ML estimates.

ML-r²SCAN+rVV10 run on I4/mcm Ta2Si(101) on P21/c Ba2Bi2O5(011) (remark: this method failed a lab check) finished: work of separation = 2.27 J/m²
ML-r²SCAN+rVV10 run on Bi2Te2Se(0001) covered by gadolinium tantalate (001) (remark: this method failed a lab check) finished: work of separation = 0.33 J/m²
ML-r²SCAN+rVV10 run on yttrium oxyfluoride (0001) covered by Ba4As2O(001) (remark: this method failed a lab check) finished: work of separation = 0.40 J/m²
ML-r²SCAN+rVV10 run on GeAsSe(001) covered by titanium dioxide (112) (I4_1/amd), lattice match 2 (remark: this method failed a lab check) finished: work of separation = 0.29 J/m²
ML-r²SCAN+rVV10 run on CaNb2O4(100) covered by copper aluminum disulfide (101) (remark: this method failed a lab check) finished: work of separation = 1.03 J/m²
ML-r²SCAN+rVV10 run on Nb4O5(100) covered by pentatantalum trisilicide (110) (remark: this method failed a lab check) finished: work of separation = 4.16 J/m²
ML-r²SCAN+rVV10 run on RbNdO2(10-14) covered by beryllium fluoride (10-10) (remark: this method failed a lab check) finished: work of separation = 1.18 J/m²
ML-r²SCAN+rVV10 run on Pnma IrGe(011) on Fm-3m HoTe(100) (remark: this method failed a lab check) finished: work of separation = 1.85 J/m²
ML-r²SCAN+rVV10 run on KErTe2(10-11) covered by cadmium chloride (0001) (remark: this method failed a lab check) finished: work of separation = 0.14 J/m²
ML-r²SCAN+rVV10 run on AgScSe2(0001) covered by neodymium niobate (22-1) (remark: this method failed a lab check) finished: work of separation = 0.87 J/m²
ML-r²SCAN+rVV10 run on Pm-3m ScPt(111) on Pnma PbBr2(001) (remark: this method failed a lab check) finished: work of separation = 1.05 J/m²
ML-r²SCAN+rVV10 run on hafnium silicate (101) covered by tin(110), lattice match 3 (remark: this method failed a lab check) finished: work of separation = 0.78 J/m²
ML-r²SCAN+rVV10 run on calcium telluride (100) covered by magnesium bromide (0001) (remark: this method failed a lab check) finished: work of separation = 0.20 J/m²
ML-r²SCAN+rVV10 run on RbNdS2(0001) covered by YPd3(110) (remark: this method failed a lab check) finished: work of separation = 0.63 J/m²
ML-r²SCAN+rVV10 run on sodium tetrafluoroaluminate (010) covered by thorium mononitride (100) (remark: this method failed a lab check) finished: work of separation = 0.43 J/m²
ML-r²SCAN+rVV10 run on trigonal lanthanum oxide (0001) covered by manganese(II) fluoride (101), lattice match 3 (remark: this method failed a lab check) finished: work of separation = 1.25 J/m²
ML-r²SCAN+rVV10 run on Fm-3m Pt(111) on Cmcm Sr2Ta2O7(010) (remark: this method failed a lab check) finished: work of separation = 0.88 J/m²
ML-r²SCAN+rVV10 run on Pm-3m YPt3(110) on Pnma CaZrO3(010), fit 2 (remark: this method failed a lab check) finished: work of separation = 1.98 J/m²
ML-r²SCAN+rVV10 run on R32 Ni3S2(10-11) on P21/m ZrSe3(001) (remark: this method failed a lab check) finished: work of separation = 0.54 J/m²
ML-r²SCAN+rVV10 run on thulium(10-11) covered by barium selenide (100) (remark: this method failed a lab check) finished: work of separation = 1.13 J/m²
ML-r²SCAN+rVV10 run on hafnium disulfide (0001) covered by VNi3(101) (remark: this method failed a lab check) finished: work of separation = 2.07 J/m²
ML-r²SCAN+rVV10 run on silicon(100) covered by scandium diboride (10-11), lattice match 3 (remark: this method failed a lab check) finished: work of separation = 2.55 J/m²
ML-r²SCAN+rVV10 run on calcium telluride (100) covered by bismuth oxyfluoride (001) (remark: this method failed a lab check) finished: work of separation = 0.53 J/m²
ML-r²SCAN+rVV10 run on Cu3Au(110) covered by MnPd(110) (remark: this method failed a lab check) finished: work of separation = 3.10 J/m²
ML-r²SCAN+rVV10 run on Pnma GdAlO3(100) on Ia-3 Gd2O3(110), fit 2 (remark: this method failed a lab check) finished: work of separation = 1.80 J/m²
ML-r²SCAN+rVV10 run on calcium hexafluoroplatinate (01-12) covered by Cu2CdGeTe4(110) (remark: this method failed a lab check) finished: work of separation = 0.39 J/m²
ML-r²SCAN+rVV10 run on magnesium selenide (111)B (F-43m) covered by PtIn2(111), lattice match 3 (remark: this method failed a lab check) finished: work of separation = 0.81 J/m²
ML-r²SCAN+rVV10 run on Fm-3m Al(111) on P-1 In4Sn3O12(01-1) (remark: this method failed a lab check) finished: work of separation = 2.02 J/m²
ML-r²SCAN+rVV10 run on Fm-3m ScS(100) on Pca21 ZrO2(110), fit 2 (remark: this method failed a lab check) finished: work of separation = 1.28 J/m²
ML-r²SCAN+rVV10 run on SrSi6N8(100) covered by cesium(110) (remark: this method failed a lab check) finished: work of separation = 0.97 J/m²
ML-r²SCAN+rVV10 run on hafnium silicate (101) covered by Co2MnSi(110) (remark: this method failed a lab check) finished: work of separation = 1.28 J/m²
ML-r²SCAN+rVV10 run on aluminum antimonide (100) covered by indium phosphide (110) (remark: this method failed a lab check) finished: work of separation = 1.13 J/m²